A fitted model's guesses for possibly hypothetical materials (not simulated directly):

Compound & Space group & System & Theory & Remark & ε(0/+) − E$_{v}$ [eV] \\
\hline
orthorhombic ordered Sn$_{0.5}$Ge$_{0.5}$O$_{2}$ & Cmmm, orthorhombic & N-for-O substitution & ML-HSE06 hybrid DFT & further charges may be stable & 0.27 \\
Y2Mo3O12 & Pba2 & Mo on Y's site & ML-HSE06 hybrid DFT & further charges may be stable & 3.12 \\
orthorhombic niobium oxytrifluoride & Cmcm, orthorhombic & H in an interstitial position & ML-r²SCAN+rVV10 with HSE06 band edges & further charges may be stable & 3.95 \\
Mg2SnSiAs4 & I-4 & Sn on Mg's site & ML-r²SCAN with HSE06 band edges & further charges may be stable & 1.37 \\
hexagonal ordered Mg$_{0.6}$Cd$_{0.4}$O & P6$_{3}$/mmc, hexagonal & Br-for-O substitution & ML-r²SCAN with HSE06 band edges & further charges may be stable & 2.66 \\
triclinic YPSe$_{3}$S & P$\bar{1}$, triclinic & Y vacancy & ML-r²SCAN+rVV10 with HSE06 band edges & further charges may be stable & 0.73 \\
trigonal zinc germanium nitride & P3m1, trigonal & Ge self-interstitial & ML-r²SCAN with HSE06 band edges & further charges may be stable & 1.84 \\
cubic ordered Mg$_{0.75}$Hg$_{0.25}$S & P$\bar{4}$3m, cubic & Ni-for-Mg substitution & ML-HSE06 hybrid DFT & further charges may be stable & 0.48 \\
LiBaAs & P-6m2 & V on Li's site & ML-r²SCAN+rVV10 with HSE06 band edges & further charges may be stable & 0.91 \\
orthorhombic In$_{2}$ZnCu$_{2}$S$_{5}$ & C222$_{1}$, orthorhombic & S on the Zn site & ML-HSE06 hybrid DFT & further charges may be stable & 0.24 \\
zincblende barium sulfide & - & S on the Ba site & ML-DD-RSH-CAM & further charges may be stable & 1.60 \\
rhombohedral InBiTe$_{3}$ & R3m, rhombohedral & Bi self-interstitial & ML-r²SCAN+rVV10 with HSE06 band edges & further charges may be stable & 0.78 \\
tetragonal VSr$_{2}$KO$_{5}$ & I4/mcm, tetragonal & H in an interstitial position & ML-HSE06 hybrid DFT & further charges may be stable & 2.43 \\
orthorhombic silicon & Cmcm, orthorhombic & H in an interstitial position & ML-HSE06 hybrid DFT & further charges may be stable & 0.68 \\
monoclinic SnK$_{2}$Se$_{2}$S & C2/m, monoclinic & S vacancy & ML-DD-RSH-CAM & further charges may be stable & 1.33 \\
Ac2GaN3 & C2/c & Ac on Ga's site & ML-DD-RSH-CAM & further charges may be stable & 0.61 \\